Machine-learning estimates, not calculations

Compound & Method & Remark & Work of separation [J/m^2] \\
\hline
monoclinic NbSb2(001) on top of tetragonal Bi2O2Se(112) & estimated r2SCAN+rVV10 & this method failed a lab check: work of separation & 1.7 \\
Sr(001)/InTaO4(010) (wolframite structure) & estimated r2SCAN+rVV10 & this method failed a lab check: a work of adhesion's change between two substrates & 2.2 \\
Cu(111)/Mo-ended SrMoO3(001) (cubic perovskite structure) & estimated r2SCAN+rVV10 & this method has passed no lab check, and failed one on pairs that react & 1.7 \\
Tl(0001) on MgWO4(010) (wolframite structure) & estimated r2SCAN+rVV10 & this method failed a lab check: a work of adhesion's change between two substrates & 0.4 \\
fcc Pb(111) on top of tetragonal NbP(001) & estimated r2SCAN+rVV10 & - & 2.5 \\
CaCu5-type YCo5(10-10) on top of cubic LaPb3(100) & estimated r2SCAN+rVV10 & - & 2.7 \\
TiSi2(010) (Fddd) on top of orthorhombic Ag5SbS4(110) & estimated r2SCAN+rVV10 & this method failed a lab check: work of separation & 1.6 \\
cubic CoSi(110) on top of bcc Na(110) & estimated r2SCAN+rVV10 & - & 1.5 \\